Estimated by a model fitted to DFT

Formula; Functional; Remark; Result
CuAl2-type ditantalum silicide (112) with a titanium nitride (001) overlayer; ML-estimated r2SCAN+rVV10; this method has passed no lab check, and failed one on pairs that react; ideal work of separation (W_sep) 2.74 J/m²
film of ThIr₅(0001) (P6/mmm) on aluminum(111) (Fm3̄m); ML-estimated r2SCAN+rVV10; -; separation work 5.24 J/m²